| crystal | symmetry | theory | remark | maximum zone-center phonon frequency (no LO-TO splitting) [cm⁻¹] |
|---|---|---|---|---|
| K2CaCeO4 | P2/m | ML-r²SCAN | without LO-TO splitting | 517 |
| wurtzite-stannite Cu2MnSiS4 | - | ML-r²SCAN | without LO-TO splitting | 511 |
| Ti4Hg2ON | P-3m1 | ML-r²SCAN | without LO-TO splitting | 572 |
| lithium tantalum oxide Li3Ta7O19 | P63/m | ML-r2SCANh | without LO-TO splitting | 993 |
| Ba4Sr3Hf4Al4O21 | Pm | ML-r²SCAN | without LO-TO splitting | 839 |
| silver mercury sulfide Ag12HgS6 | R-3 | ML-r2SCAN+rVV10 | without LO-TO splitting | 302 |
| Cs3SbSe3 | P213 | ML-r²SCAN | without LO-TO splitting | 222 |
| Ni-diopside (CaNiSi2O6) | - | ML-r2SCAN+U | without LO-TO splitting | 1042 |